These calculated values have been blurred a little, so none is exact

crystal, symmetry, case, method, remark, result
Si2N2O, Cmc21, "As migration by the interstitial mechanism, orthorhombic, charge +1", approximate r2SCAN, "At the highest saddle the closed shell isn't the lowest electronic state; If the spin changes on the way, to 2 unpaired electrons, the barrier in r2SCAN could be as low as 0.53 eV; If the spin changes on the way, to 2 unpaired electrons, the barrier in HSE06 could be as low as 0.58 eV", activation energy for migration (along [0 0 1]) 0.73 eV
HfZrO4, -, "mobile interstitial K in charge state +1, ordered ferroelectric", approximate r2SCAN, -, energy barrier for diffusion (excluding formation) (along [0 0 1]) 1.24 eV
ZrO2, P21/c, "F migration by the vacancy mechanism, monoclinic, on O's site, paired with a vacancy of O, charge +3", approximate r2SCAN, "The guest and the vacancy have formal charges of one sign, so they may repel, and be kept together only by the definition", migration enthalpy (within the (1 0 0) plane) 1.19 eV
ZnS, F-43m, "vanadium migration by the interstitial mechanism, zinc-blende, charge +2, unpaired electrons: 3", approximate r2SCAN meta-GGA, "By the program's test, r2SCAN's top is a crossing of two electronic states, and not a smooth saddle", E_m (3D) 1.35 eV
W, Im-3m, "vacancy-mediated Pd_W (V_W partner), bcc", approximate r2SCAN, -, migration barrier (in all three dimensions) 2.4 eV
ZnSe, F-43m, "migration of interstitial lanthanum, zinc-blende, charge +3", approximate r2SCAN, -, hopping barrier for long-range diffusion (in all three dimensions) 0.25 eV
rutile GeO2, -, "La_Ge bound to a nearest-neighbour Ge vacancy, q = -5", approximate r2SCAN, -, diffusion barrier (along [0 0 1]) 2.77 eV
CdTe, F-43m, "interstitial Sb atoms carrying total charge +1, zinc-blende", approximate r2SCAN, "The search reached its limit of time before it had tried every likely hop, so a lower path is likelier than usual", migration barrier (in all three dimensions) 0.58 eV
AlN, P63mc, "Zr migration by the vacancy mechanism, wurtzite, on Al's site, paired with a vacancy of Al, charge -2", approximate r2SCAN, -, activation energy for migration (in all three dimensions) 2.66 eV
Pt, Fm-3m, "Co migration by the vacancy mechanism, fcc, on Pt's site, paired with a vacancy of Pt", approximate r2SCAN, "In r2SCAN the guest polarises the host, so that the supercell has 24 Bohr magnetons at the lowest form, and 20 at the saddle; The program warned of saddle_point at the lowest form or on the highest hop, so an electronic state may not be the lowest", migration barrier (in all three dimensions) 1.69 eV
SrTiO3, I4/mcm, "mobile interstitial Sn, q = +4, tetragonal", approximate r2SCAN, -, activation energy for migration (in all three dimensions) 2.18 eV
ZnTe, -, "diffusing Br interstitials carrying total charge -1, zinc-blende", approximate r2SCAN, -, rate-limiting migration barrier (in all three dimensions) 0.72 eV